Estimated by a model fitted to DFT

surrogate HSE06 predicts that a vacant Hf site beside Lu substituting for Hf in monoclinic HfO2 has a E_B (neutral) of 0.87 eV.
ML-estimated HSE06 gives interstitial N next to interstitial N in zinc-blende GaSb a binding energy when E_F lies at the conduction band's bottom of 0.6 eV.
ML-predicted r2SCAN gives boron migration by the interstitial mechanism in Nb [Im-3m] (bcc) a migration barrier of 0.92 eV.
ML-HSE06 predicts that F on Si's site next to interstitial N in 4H-SiC [P63mc] (remark: shallow levels aren't counted) has a E(+1/0) − E_VBM of 1.48 eV.